At the ML-r2SCAN level, MgSnP2O8 [C2/m, monoclinic] shows an Eb (hole polaron) of 340 meV.